Within ML-DFT-r2SCAN, Mg6CoSn2 [Amm2] is found to have an elastic modulus (E) of 65 GPa.